* amorphous Ga21Ge20Se43S16: an ML model of a learned potential density 4.3 g/cm³
* ErS2 in #14: ML-HSE06 (remark: 4f levels left out) predicted band gap 1.0 eV
* La3GdIn4O12 in #6: ML-HSE06 predicted band gap 4.3 eV
* Sr3Rh4As4 in #47, (112) face: ML-r2SCAN surface energy 0.9 J/m2
* GaAsSb (Sb fraction 0.25)/AlAsSb (Sb fraction 0.375) heterostructure on InP(001): ML-HSE06 + SOC (remark: this method failed a lab check) electron barrier from the first layer into the second 0.5 eV
* cubic BeS(111)B deposited on cubic ZnS(111)A: ML-r²SCAN+rVV10 (remark: this method failed a lab check) work of separation 1.9 J/m²
* Y2GaAlGe in #59: ML-r2SCAN shear modulus 50 GPa
* hexagonal NbN(10-11) deposited on tetragonal CuInSe2(110): ML-r²SCAN+rVV10 (remark: this method failed a lab check) work of separation 2.5 J/m²
* BaMgAgAs in #216, 300 K: ML-r²SCAN+rVV10 isotopically pure lattice thermal conductivity 0.8 W/(m K)
* Ca3Rh2Zn in #167: ML-r2SCAN predicted band gap 0.0 eV
* 3C-SiC(110) with a ReSi overlayer: ML-r²SCAN with HSE06 band edges (remark: this method failed a lab check) electron barrier 0.6 eV
* amorphous Al72La28 oxide: ML-r2SCAN (remark: a learned potential made the glass) formation energy -3.3 eV/atom
* WSeS in P63mc, S vacancy: ML-HSE06 (remark: further charges may be stable) transition level above valence band (0/-1) 1.1 eV
* C2S3 in Pnn2, temperature: 300: ML-r²SCAN+rVV10 mean lattice thermal conductivity with one isotope of each element at 300 K by the Boltzmann equation in r2SCAN 4 W/(m K)
* Mn2CdSnS4 in #1, missing manganese atom (v(Mn)): ML-r²SCAN with HSE06 band edges (remark: further charges may be stable) transition level above valence band (0/-1) 0.6 eV
* amorphous Fe55Zr20B17Ta8: ML-r2SCAN (remark: a learned potential made the glass) density 8.1 g/cm³
* Pm-3m ScPt(110) on I4/m Nb21S8(110), fit 2: ML-r²SCAN+rVV10 (remark: this method failed a lab check) work of separation 3.1 J/m²
* Pa3Rh3Sb4 in Cm, (010) surface: ML-r2SCAN adsorption energy of H by r2SCAN -0.6 eV
* Y3Ga5S12 in I-43m, (411) surface, from the bulk band edges: ML-HSE06 ionization energy 7.0 eV
* Sn3GeMo4O16 in #6: ML-r2SCAN static dielectric constant 13
* KCa4Bi3 in #166: ML-r²SCAN+rVV10 mean electron effective mass 0.4 m_e
* Gd2Ge2O7 in #177: ML-HSE06 electronic permittivity 3.3
* amorphous Si59La41 oxynitride with 27% N: ML-HSE06 (remark: a learned potential made the glass) predicted gap with tail states 4.4 eV
* crystalline Ta3MoN4 on amorphous Al2O3: ML-r2SCAN (remark: a learned potential made the glass; this method failed a lab check) effective work function 5.1 eV
* crystalline Hf3ZrN4/amorphous ZrO2 interface, with 2 O/nm² at the interface: ML-r2SCAN (remark: a learned potential made the glass) unrelaxed work of separation 4.7 J/m²
* β-(Al0.375Ga0.625)2O3/β-Al0.25In0.25Ga1.5O3 heterostructure on β-Al1.25In0.5Ga0.25O3(−201): an ML model of a dielectric-dependent hybrid + SOC (remark: this method failed a lab check) electron barrier from the first layer into the second -0.4 eV
* amorphous Se45Zn30Ga25: ML-r2SCAN (remark: a learned potential made the glass) static dielectric constant 13
* Ac2PrBr3O3 in #12: ML-r2SCAN bulk modulus 41 GPa
* Mg2AlTe2N in #36, neutral missing nitrogen atom (v(N)), μ_N at the N-rich limit: ML-r2SCAN formation energy 4.2 eV
* SrYAgZn in #140: ML-r2SCAN plasma frequency 3.9 eV
* GaAsSb (Sb fraction 0.6875)/AlGaSb (Al fraction 0.1875) heterostructure on AlSb(001): ML-HSE06 + SOC (remark: this method failed a lab check) electron barrier from the first layer into the second 0.5 eV
* Ga5As3S3 in #25, silicon atom occupying a gallium lattice site (Si(Ga)), in the growth regime where the defect forms most readily: ML-r²SCAN with HSE06 band edges (remark: further charges may be stable) formation energy with Fermi level in mid gap 0.5 eV